| compound | theory | Schottky barrier height for electrons [eV] |
|---|---|---|
| BaO-terminated barium zirconate (001)/palladium (111) interface | ML-r2SCAN+rVV10 with HSE06 band edges | 2.49 |
| CuAu(101) on BaSO4(001) (baryte structure) | ML-r2SCAN+rVV10 with HSE06 band edges | 4.48 |
| aluminum nitride (10−10)/vanadium (110) interface | ML-r2SCAN+rVV10 with HSE06 band edges | 2.60 |
| lanthanum aluminate (10−14)/osmium (0001) interface | ML-r2SCAN+rVV10 with HSE06 band edges | 1.89 |
| lithium niobate (11−20)/zirconium (0001) interface | ML-r2SCAN+rVV10 with HSE06 band edges | 0.69 |
| β-silicon nitride-structured silicon nitride (10−10)/titanium (0001) interface | ML-r2SCAN+rVV10 with HSE06 band edges | 2.86 |
| RuAl(110) on LaPO4(010) (monazite structure) | ML-r2SCAN+rVV10 with HSE06 band edges | 3.46 |
| Pt3Sn(111) on Al2O3(100) (β-gallia structure) | ML-r2SCAN+rVV10 with HSE06 band edges | 3.44 |
| Cr(110) on Si3N4(10−10) (α-silicon nitride structure) | ML-r2SCAN+rVV10 with HSE06 band edges | 3.61 |
| calcium oxide (001)/cobalt aluminide (110) interface | ML-r2SCAN+rVV10 with HSE06 band edges | 2.87 |
| zinc blende-structured silicon carbide (110)/titanium nitride (001) interface | ML-r2SCAN+rVV10 with HSE06 band edges | 0.57 |
| magnesium fluoride (101)/niobium (110) interface | ML-r2SCAN+rVV10 with HSE06 band edges | 2.70 |
| SrO-terminated strontium titanate (001)/iridium (001) interface | ML-r2SCAN+rVV10 with HSE06 band edges | 1.02 |
| yttrium oxyfluoride (0001)/zirconium (0001) interface | ML-r2SCAN+rVV10 with HSE06 band edges | 1.92 |
| Cu(001) on CaSnO3(001) (orthorhombic perovskite structure) | ML-r2SCAN+rVV10 with HSE06 band edges | 0.78 |
| Pb(001) on NaTaO3(010) (orthorhombic perovskite structure) | ML-r2SCAN+rVV10 with HSE06 band edges | 0.61 |